Compound	Symmetry	System	Functional	Result
orthorhombic Y2Ru2In(001) surface	Immm	-	ML-RPBE	N adsorption energy (RPBE) -0.8 eV
orthorhombic Y5Au2Te2(010) surface	Cmce	-	ML-RPBE	O adsorption energy (RPBE) -2.8 eV
cubic FeCo3(111) surface	Pm-3m	-	an ML model of the study of adsorption in HSE06+D4 (starting from r2SCAN's structures)	E_ads of COOH (HSE06+D4) -1.5 eV
orthorhombic ZnNiIrO4(201) surface	Pnma	-	an ML model of the study of adsorption in HSE06 (starting from r2SCAN's structures)	HSE06 adsorption energy of OH 0.0 eV
hexagonal Ta2Ni4Fe3(11-21) surface	P-62m	-	ML-BEEF-vdW, on RPBE's structures	E_ads(O) from BEEF-vdW -1.8 eV
tetragonal N5SAs(001) surface	P4/mmm	-	ML-r2SCAN	energy of adsorption of OOH (r²SCAN meta-GGA) 4.4 eV
rhombohedral LiYTe(01-15) surface	R3	-	ML-RPBE	C adsorption energy (RPBE) 2.1 eV
tetragonal Pd3AgAu12(113) surface	P4/mmm	-	ML-RPBE	O adsorption energy (RPBE) 2.2 eV
Ba15Ca3Hf5Co4Pt	P-6	(10-11) surface	ML-RPBE	OH adsorption energy (RPBE) -2.0 eV
tetragonal ZnIn2SiN4(100) surface	I-4	-	an ML model of the study of adsorption in HSE06+D4 (starting from r2SCAN+rVV10's structures)	ΔE_ads of H (HSE06-D4) -1.8 eV
tetragonal SrCo2Si2(103) surface	I4/mmm	-	ML-r2SCAN	E_ads(H) from r2SCAN -0.6 eV
Co2Sb3Cl3	R-3	(10-11) surface	ML-RPBE	H adsorption energy (RPBE) 0.0 eV
rhombohedral Hf2TiAl6Fe4Co7(11-20) surface	R3m	-	ML-RPBE	OH adsorption energy (RPBE) -1.3 eV
ScHf7N10	P1	(001) surface	ML-r2SCAN	E_ads(H) from r2SCAN -0.6 eV
Ni3Al4Sn	I4/mmm	(001) surface	ML-RPBE	S adsorption energy (RPBE) -0.1 eV
cubic Ta3Rh(221) surface	Pm-3n	-	ML-RPBE	OH adsorption energy (RPBE) -1.8 eV
Ti2ScO	P63/mmc	(10-11) surface	ML-RPBE	CO adsorption energy (RPBE) -3.1 eV
rhombohedral PrZrAs2(10-14) surface	R-3m	-	an ML model of the study of adsorption in HSE06 (starting from r2SCAN's structures)	hybrid-DFT (HSE06) adsorption energy for *H 0.4 eV
rhombohedral Sc5Se6S2(01-12) surface	R-3m	-	ML-r2SCAN	energy of adsorption of CO (r²SCAN meta-GGA) -0.7 eV
orthorhombic TiCr2Si6(011) surface	C222	-	ML-RPBE	N adsorption energy (RPBE) -0.8 eV
RhCuC	Fdd2	(110) surface	ML-RPBE	CO adsorption energy (RPBE) -1.4 eV
tetragonal Zr4MnBi2(110) surface	I4/mcm	-	ML-RPBE	O adsorption energy (RPBE) -2.6 eV
Hf5Sn2N3	R-3m	(01-18) surface	ML-RPBE	O adsorption energy (RPBE) -2.0 eV
LaRhGa2	Cmmm	(100) surface	an ML model of the study of adsorption in HSE06 (starting from r2SCAN's structures)	hybrid-DFT (HSE06) adsorption energy for *H -0.6 eV